# Properties predicted by machine learning

We ran ML-r2SCAN on Be1 Cd3 Rh8 Se16 in C2, monoclinic and found that its ε_0 − ε_∞ is 1.89.

We ran ML-r²SCAN and r²SCAN+rVV10 on Ba2Ge11Rh4S12O3 in Pnma and found that its ε_0 − ε_∞ is 6.5.

When Na3OF in Pm-3m is calculated with ML-r2SCAN, the ε_0 − ε_∞ is 8.0.

We ran ML-r2SCAN on AgY5Te8 in F-43m and found that its ε_0 − ε_∞ is 5.5.

We ran ML-r²SCAN and r²SCAN+rVV10 on La3 Li1 Se7 Sn1 in P63, hexagonal and found that its ε_0 − ε_∞ is 9.9.

We ran ML-r2SCAN on Al1 As2 Li1 Si1 in R3m, rhombohedral and found that its ε_0 − ε_∞ is 3.99.

When Ag1 S2 Se2 Si1 Ti1 in Pmc21, orthorhombic is calculated with ML-r²SCAN and r²SCAN+rVV10, the ε_0 − ε_∞ is 3.84.

We ran ML-r²SCAN and HSE06 on AcScO3 in R-3 and found that its ε_0 − ε_∞ is 17.8.

When Gd1 La1 O3 in P63/mmc, hexagonal is calculated with ML-r²SCAN and HSE06, the ε_0 − ε_∞ is 17.2.

When Br5 K2 N1 O1 Ru1 in P21/c, monoclinic is calculated with ML-r²SCAN and r²SCAN+rVV10, the ε_0 − ε_∞ is 2.91.

We ran ML-r²SCAN and HSE06 on Rb4CuGe2S7 in P-1 and found that its ε_0 − ε_∞ is 3.35.

We ran ML-r²SCAN and r²SCAN+rVV10 on Ca2 Ge1 Se2 Te2 in P21/m, monoclinic and found that its ε_0 − ε_∞ is 10.4.

When Ba3 Fe1 O18 Te2 V2 in C2/m, monoclinic is calculated with ML-r²SCAN+U and HSE06, the ε_0 − ε_∞ is 9.7.

When YMo2AsO9 in C2/c is calculated with ML-r2SCAN, the ε_0 − ε_∞ is 6.2.

When Cu1 O7 Rb4 Si2 in P-1, triclinic is calculated with ML-r²SCAN and HSE06, the ε_0 − ε_∞ is 3.84.

When Cd1 Ga1 In1 Se3 Te1 in P1, triclinic is calculated with ML-r²SCAN and r²SCAN+rVV10, the ε_0 − ε_∞ is 3.23.

We ran ML-r2SCAN on Zn2GeO4 (zinc germanate) in I-42d, tetragonal and found that its ε_0 − ε_∞ is 4.9.

When Cd3 Ge4 Li2 O12 in Cmc21, orthorhombic is calculated with ML-r²SCAN and HSE06, the ε_0 − ε_∞ is 6.4.

When La4 N2 Se1 Te2 in C2/m, monoclinic is calculated with ML-r²SCAN and r²SCAN+rVV10, the ε_0 − ε_∞ is 12.2.

We ran ML-r²SCAN and HSE06 on Gd1 Li1 O5 Rb1 Ta1 in Pc, monoclinic and found that its ε_0 − ε_∞ is 12.7.

We ran ML-r2SCAN on Cu1 In1 S1 Te2 Zr1 in Cmcm, orthorhombic and found that its ε_0 − ε_∞ is 47.

When BiInO3 (bismuth indate) in P62, hexagonal is calculated with ML-r2SCAN, the ε_0 − ε_∞ is 17.0.

We ran ML-r2SCAN on SmF3 (samarium fluoride) in C2221, orthorhombic and found that its ε_0 − ε_∞ is 7.4.

We ran ML-r2SCAN on Ba2 C6 N6 Pt1 in P-31m, trigonal and found that its ε_0 − ε_∞ is 2.75.